Estimated by a model fitted to DFT

Calculations on the P4/mmm TaRu(110)/P63/mmc palladium monotelluride (10-10) interface with ML-r2SCAN+rVV10 yield an ideal work of separation of 2.94 J/m^2. With ML-r2SCAN+rVV10, we obtain for Pnma LaScO3(001) on C2/m Ga2O3(100) an ideal work of separation of 1.06 J/m^2. Calculations on the P63/mmc SrIn2P2(0001)/I-42d copper indium diselenide (101) interface with ML-r2SCAN+rVV10 yield an ideal work of separation of 1.3 J/m^2. Calculations on P63/mmc Ti3Al(0001) on Pm-3m KZnF3(110) with ML-r2SCAN+rVV10 (remark: this method failed a lab check: work of separation) yield an ideal work of separation of 2.05 J/m^2. With ML-r2SCAN+rVV10, we obtain for the I4/mmm NbPd3(001)/I4/mcm Zr2Ni(110) interface an ideal work of separation of 4.14 J/m^2. With ML-r2SCAN+rVV10, we obtain for the I4/mmm diplatinum silicide (101)/Fm-3m rubidium bromide (100) interface (remark: this method failed a lab check: work of separation) an ideal work of separation of 0.51 J/m^2. With ML-r2SCAN+rVV10, we obtain for the Fm-3m calcium fluoride (111)/I4/mcm cesium azide (100) interface an ideal work of separation of 0.37 J/m^2. Calculations on the P4132 Ta3Al2C(100)/Im-3m tungsten(110) interface with ML-r2SCAN+rVV10 yield an ideal work of separation of 4.89 J/m^2. Calculations on Pm-3m TmTl(111) on Fm-3m LaMg3(111) with ML-r2SCAN+rVV10 yield an ideal work of separation of 2.27 J/m^2. With ML-r2SCAN+rVV10, we obtain for the I4/mmm titanium trialuminide (101)/Pm-3m iron rhodium (110) interface an ideal work of separation of 3.69 J/m^2. Calculations on the R-3m LiPb(10-11)/Pnma dicobalt silicide (100) interface with ML-r2SCAN+rVV10 yield an ideal work of separation of 2.65 J/m^2. With ML-r2SCAN+rVV10, we obtain for the Pm-3m Pd3Sn(111)/Cmcm nickel monoboride (110) interface an ideal work of separation of 2.86 J/m^2.